Crystal & Space group & System & Method & Remark & Result \\
\hline
C$_8$CoIr(01-11) surface & P-3, trigonal & - & ML-r2SCAN & - & WF 4.80 eV \\
MgMo$_6$S$_8$Sr(1 -1 0) surface & P1, triclinic & - & ML-r2SCAN+rVV10 & - & IP 4.72 eV \\
SnO2-ended cubic perovskite-type BaSnO$_3$(001)/Rh(001) interface & - & - & ML-r2SCAN+rVV10 with HSE06 band edges & - & barrier height Φ$_{Bn}$ 0.33 eV \\
SrO-La$_2$O$_3$-SiO$_2$-Sc$_2$O$_3$ glass (23.2 mol% SiO$_2$, 15.9 mol% La$_2$O$_3$ and 6.1 mol% Sc$_2$O$_3$, balance SrO) & - & - & an ML model of a learned potential & - & specific mass 4.58 g/cm^3 \\
As$_3$Ba$_3$In & Cmce, orthorhombic & As antisite on the In site & ML-r2SCAN+rVV10 with HSE06 band edges & further charges may be stable & trap level E$_t$ − E$_v$ (-/0) 0.98 eV \\
AgGaO$_2$ & P6$_3$/mmc, hexagonal & Cl replacing O & ML-HSE06 & further charges may be stable & trap level E$_t$ − E$_v$ (0/+) 2.10 eV \\
Ba3Sr3CdAs8 & P-62m & - & ML-r2SCAN+rVV10 & - & electron effective mass m* 0.32 mₑ \\
ordered InSi$_3$Sn$_3$Sb$_{0.5}$As$_{0.5}$ & P-1, triclinic & - & ML-r2SCAN & - & bulk modulus B$_0$ 57 GPa \\
Pnma SrGd$_2$O$_4$(001) with a Pnma GdGaO$_3$(100) overlayer & - & - & ML-r2SCAN+rVV10 with HSE06 band edges & 4f levels left out & valence band offset ΔE$_v$ (positive if lower in SrGd$_2$O$_4$) -0.78 eV \\
Sc5GaN5 & P4/mmm & - & ML-PBEsol & - & estimated E$_g$ 0.00 eV \\
La3Te5Pt3Au & C2/m & - & ML-r2SCAN+rVV10 & - & estimated E$_g$ 0.00 eV \\
SnO$_2$-SiO$_2$-ZnO-Al$_2$O$_3$ glass (16.6 mol% SiO$_2$, 16.6 mol% ZnO and 3.6 mol% Al$_2$O$_3$, balance SnO$_2$) & - & - & ML-r2SCAN+rVV10 & a learned potential made the glass & gravimetric density 5.59 g/cm^3 \\